## cubic Ag2MoO4 (110) with a cubic VFeSb (110) overlayer
ML-r2SCAN+rVV10 results
remark: this method failed a lab check
work of separation: 2.22 J/m²

## crystalline Ir3Zr on amorphous Al2O3 with 7 O/nm² between them
ML-r²SCAN results
remark: a learned potential made the glass; this method failed a lab check
effective work function: 5.26 eV

## crystalline Ti3Zn/a-SiO2 gate stack
ML-r²SCAN results
remark: a learned potential made the glass; this method failed a lab check
effective work function: 3.79 eV

## Mg3Ta6NbN6 (space group R-3c), (01-12) surface
ML-r2SCAN+rVV10 results
surface energy: 2.28 J/m2

## Mg3Fe2AgPd28Au2 (space group P4/mmm, no. 123)
ML-r²SCAN results
plasma frequency: 4.64 eV

## single-layer ZrNCl/ZrSiTe interface
ML-r2SCAN+rVV10 results
unrelaxed work of separation: 0.22 J/m²

## Ba2BiZn2TaO8 (space group P4/mmm)
ML-r²SCAN results
static dielectric constant: 79

## Y7Mn13Si7C (space group P6_3/mmc, no. 194)
ML-r²SCAN results
plasma frequency: 1.28 eV

## amorphous (SiO2)0.66(WO3)0.34
ML-r2SCAN+rVV10 results
remark: a learned potential made the glass
formation energy: -2.62 eV/atom

## amorphous Si0.41Al0.33Ta0.26O1.554N0.274
ML-r²SCAN results
remark: a learned potential made the glass
estimated gap with tail states: 2.98 eV

## BaCa3(O2)4 (space group P2/c, no. 13)
ML-r²SCAN results
electronic permittivity: 3.30

## Pa4InGaN4 (space group P4/nmm, no. 129)
ML-r²SCAN results
bulk modulus: 136 GPa

## Al2SiO5 (001) (andalusite structure) covered by Rh (001)
ML-r2SCAN+rVV10 with HSE06 band edges results
electron barrier: 3.93 eV

## Cs2TiSnW2O8(AsO4)2 (space group P3, no. 143)
ML-r²SCAN results
static dielectric constant: 10.0

## amorphous Pt37Te39S24
ML-r2SCAN+rVV10 results
remark: a learned potential made the glass
density: 8.06 g/cm³

## BaSr2Zn4 (space group Immm, no. 71)
ML-r²SCAN results
plasma frequency: 3.59 eV

## amorphous In52Y40Ga8 oxide
ML-r2SCAN+rVV10 results
remark: a learned potential made the glass
Young's modulus: 109 GPa

## junction between GaAs and AlxGa1−xAs (x = 0.25) on a (001) Al0.125Ga0.875As substrate
ML-HSE06 + spin-orbit coupling results
remark: this method failed a lab check
hole barrier from the first layer into the second: 0.15 eV

## single-layer PtS2/Mo (110) interface
ML-r2SCAN+rVV10 with HSE06 band edges results
remark: this method failed a lab check
electron barrier: 1.30 eV

## amorphous (SiO2)0.611(La2O3)0.257(Sc2O3)0.132
an ML model of a learned potential results
density: 4.30 g/cm³

## Hf7NbAs2 (space group I4/mmm), (116) surface
ML-r²SCAN results
surface energy: 1.80 J/m2

## Ru3W on amorphous Al2O3 with 7 O/nm² between them
ML-r²SCAN results
remark: a learned potential made the glass
unrelaxed work of separation: 1.70 J/m²

## crystalline WZrN2/a-ZrO2 gate stack
ML-r²SCAN results
remark: a learned potential made the glass
unrelaxed work of separation: 1.66 J/m²

## S3O9 (space group R3m), at 300 K
ML-r²SCAN results
isotopically pure lattice thermal conductivity: 2.34 W/(m K)